BaSrSn2Se3S in P21 by ML-r2SCAN meta-GGA → average LTC at 300 K excluding isotope scattering, from r2SCAN Boltzmann transport calculations 0.68 W/(m·K)
Ag₂In₂Te₃S in No. 5, temperature: 300 by ML-r2SCAN meta-GGA → average LTC at 300 K excluding isotope scattering, from r2SCAN Boltzmann transport calculations 0.95 W/(m·K)